Rough figures, taken from calculations and perturbed at random.

With the approximate HSE functional, the segregation energy E$_{seg}$ from the GaAs interior for the Al$_{0.25}$Ga$_{0.75}$As/GaAs(001) heterojunction with an interfacial H interstitial (1.56 x 10^14 cm^-2) works out to about 0.0 eV.
As for Sn interstitial migration in wurtzite aluminium nitride (P6$_{3}$mc, hexagonal, charge state +4) (remark: r2SCAN's barrier changed by -0.40 eV from the smaller supercell to the larger, so it may not be converged in the cell's size; In r2SCAN a form with the displaced host atom further from the guest, or the host further rearranged, lies up to 0.5 eV below the lowest compact form), the E$_{m}$ in the (0 0 1) plane with approximate r²SCAN comes out at 2.57 eV.
The approximate r²SCAN prediction for the E$_{m}$ in the (0 0 1) plane of Ag interstitial migration in wurtzite beryllia (P6$_{3}$mc, hexagonal, charge state 0, unpaired electrons: 1) is 1.98 eV.
Estimated E$_{b}$ (> 0 is attractive) for neutral defects for a vacancy on the In sublattice paired with a Si substitutional on In (V$_\text{In}$–Si$_\text{In}$) in zinc-blende indium(III) phosphide (remark: Si_In–v_In can rearrange into a lower defect; v_In(0) can rearrange into a lower defect; the host may rearrange around v_In(0); v_In can rearrange into a lower defect) (approximate HSE): about 1.44 eV.
Estimated ideal work of separation for P6$_{3}$/mmc CrSb(0001) on a P6/mmm BaAg$_{5}$(10$\bar{1}$0) substrate (approximate r²SCAN+rVV10): about 1.63 J/m^2.
With exchange and correlation described by approximate r²SCAN, the grain boundary segregation free energy for the Na impurity in Mo at T = 550 K is -1.0 eV.
With the approximate HSE functional, the (2+/+) charge transition level below the CBM for a Ti substitutional on Ga paired with a F substitutional on O (Ti$_\text{Ga}$–F$_\text{O}$) in monoclinic gallia works out to 1.3 eV.
In the approximate r²SCAN+rVV10 with HSE06 band edges description of CaFI on MoSe2, the CBO (CaFI relative to MoSe$_{2}$) is about 2.32 eV.
The metastable (+/0) charge transition level below the CBM obtained with approximate HSE for O vacancy in HfSiO4 (I41/amd) is about 4.7 eV.
For a system consisting of a vacancy on the Be sublattice (V$_\text{Be}$) in wurtzite beryllia, the approximate PBE0 (0/-) charge transition level above the VBM is about 2.28 eV.
The approximate r²SCAN+rVV10 number for the ideal work of separation of I4$_{1}$/amd Sn(110) on a Pnma SrCaGe(001) substrate (remark: this method failed a lab check: work of separation) is 2.05 J/m^2.
The approximate HSE06 + SOC functional places the CBO (Si$_{0.09375}$Ge$_{0.90625}$ relative to Si$_{0.875}$Sn$_{0.125}$) for Si0.875Sn0.125/Si0.09375Ge0.90625 on Si0.09375Ge0.90625(001) at about 0.6 eV.
The predicted segregation energy E$_{seg}$ from the Si$_{0.5}$Ge$_{0.5}$ interior for P in place of Ge or Si at the interface of Si0.5Ge0.5 on Si(110) (1.19×10¹⁴ per cm²) (remark: the alloy is an ordered stand-in), using approximate r²SCAN, is -0.04 eV.
Note that the approximate r²SCAN energy to move the impurity from the main interface site to a lattice site in the fourth germanium atomic layer for In in place of Ge at the interface of GaAs on Ge(110) (1.46×10¹⁴ per cm²) is 0.27 eV.
We report the approximate HSE energy of the highest-lying transition state in which the impurity atom moves for vacancy-assisted diffusion of substitutional W on Ge sites in rutile germanium oxide (P4$_{2}$/mnm, tetragonal, charge state -2) as 4.3 eV.
The approximate HSE result for the (4+/3+) charge transition level above the VBM of a N substitutional on O paired with a N substitutional on O (N$_\text{O}$–N$_\text{O}$) in cubic scandium(III) oxide (remark: the host may rearrange around N_O–N_O(+4)) is about 0.79 eV.
The VBO (Ge$_{4}$As$_{2}$Te$_{7}$ relative to SnSb$_{2}$Te$_{4}$) obtained with approximate r²SCAN+rVV10 with HSE06 band edges for R$\bar{3}$m SnSb$_{2}$Te$_{4}$(0001) covered by R$\bar{3}$m Ge$_{4}$As$_{2}$Te$_{7}$(0001) is 0.2 eV.
For the In$_{x}$Al$_{1-x}$Sb (x = 0.25)/GaAs$_{1-x}$Sb$_{x}$ (x = 0.9375) interface, coherently strained to (001)-oriented GaSb, the CBO (GaAs$_{0.0625}$Sb$_{0.9375}$ relative to In$_{0.25}$Al$_{0.75}$Sb) at the approximate HSE06 + SOC level of theory is about -0.53 eV.
